# Output of a DFT surrogate for possibly hypothetical materials (not first-principles results)

Calculations on I4/mmm Ba2ZnN2(001) on F-43m AlSb(110) with ML-r2SCAN+rVV10 (remark: this method failed a lab check) yield a work of separation per unit area of 0.54 J/m^2.